Machine-learning estimates, not calculations

* HfSiO4 (I41/amd), S migration by the interstitial mechanism, zircon-type, charge 0: ML-estimated DFT-r2SCAN migration barrier 0.5 eV
* monoclinic HZO (HfZrO4) (No. 7), Ta_Hf–C_Hf, chemically ordered alloy: ML-estimated DFT-HSE06 binding energy (neutral pair from neutral constituents, positive if bound) 0.82 eV
* cubic yttrium oxide, In_Y–F_O: estimated DFT-HSE06 binding energy (F_O (q = -1) + In_Y (q = 0) → (F_O-In_Y) (q = -1), positive if bound) 0.95 eV
* beta-silicon nitride, Si_N–Cd_Si: ML-predicted DFT-HSE06 (remark: shallow levels aren't counted) trap level Et − Ev (1+/0) 2.43 eV
* ZnSe (F-43m), As migration by the interstitial mechanism, zinc-blende, charge +1: estimated DFT-HSE06 migration barrier 0.66 eV
* cubic gallium arsenide, Ni_Ga–Be_Ga: surrogate DFT-HSE06 binding energy (Be_Ga (q = -1) + Ni_Ga (q = 0) + h⁺ → (Be_Ga-Ni_Ga) (q = 0), positive if bound) 0.09 eV
* 2H-molybdenum disulfide (No. 194), Sn_Mo–O_S: estimated DFT-HSE06 binding energy (neutral pair from neutral constituents, positive if bound) 0.25 eV
* β-gallium oxide (No. 12), H_i–Mo_Ga: ML-DFT-HSE06 binding energy (Mo_Ga (q = +1) + H_i (q = +1) → (Mo_Ga-H_i) (q = +2), positive if bound) -0.32 eV
* ZnTe (F-43m), Al on Zn's site next to W on Zn's site: ML-estimated DFT-HSE06 binding energy (Al_Zn (q = +1) + W_Zn (q = +2) → (Al_Zn-W_Zn) (q = +3), positive if bound) -0.47 eV
* bixbyite indium oxide, W_i migration, triply positive: surrogate DFT-HSE06 migration barrier 1.77 eV
* hexagonal lanthanum oxide, C_i migration, doubly positive: estimated DFT-r2SCAN migration barrier 1.36 eV
* BN (F-43m), O on N's site next to P on B's site: surrogate DFT-HSE06 (remark: shallow levels aren't counted) trap level Et − Ev (1+/1−) 4.8 eV
* wurtzite ZnO, In on Zn's site next to K on Zn's site: estimated DFT-HSE06 binding energy (Fermi energy at the conduction band edge, positive if bound) 0.44 eV
* GeO2 (P3121), P migration by the interstitial mechanism, α-quartz, charge +1: ML-estimated DFT-r2SCAN migration barrier 1.21 eV
* Ru (P63/mmc), Be migration by the vacancy mechanism, hcp, on Ru's site, paired with a vacancy of Ru: estimated DFT-r2SCAN migration barrier 1.7 eV
* monoclinic zirconia (No. 14), W_Zr–N_O: ML-predicted DFT-HSE06 binding energy (Fermi level at the host's own trapped hole's level, positive if bound) -1.51 eV
* α-quartz silica, interstitial vanadium next to C incorporated on the Si sublattice: ML-estimated DFT-HSE06 binding energy (C_Si (q = 0) + vanadium_i (q = -1) + e⁻ → (C_Si-vanadium_i) (q = -2), positive if bound) 2.85 eV
* monoclinic hafnium oxide (No. 14), Fe_i–P_Hf: ML-DFT-HSE06 binding energy (P_Hf (q = +1) + Fe_i (q = +4) → (P_Hf-Fe_i) (q = +5), positive if bound) 0.39 eV
* diamond-cubic silicon, Sb_i migration, net charge 0: ML-predicted DFT-r2SCAN migration barrier 0.92 eV
* diamond-cubic germanium, Ni_i–P_Ge: ML-predicted DFT-HSE06 binding energy (Fermi energy at the conduction band edge, positive if bound) 0.02 eV
* β-silicon carbide, C_i–Sc_Si: surrogate DFT-HSE06 (remark: shallow levels aren't counted) trap level Et − Ev (1+/0) 1.53 eV
* corundum alumina, Y_i migration, triply positive: ML-predicted DFT-HSE06 migration barrier 3.76 eV
* zinc blende gallium phosphide, As_i migration, singly positive: surrogate DFT-r2SCAN migration barrier 0.62 eV
* tetragonal SrTiO3 (I4/mcm), Zr on Sr's site next to Zr on Sr's site: ML-DFT-HSE06 binding energy (neutral pair from neutral constituents, positive if bound) 0.07 eV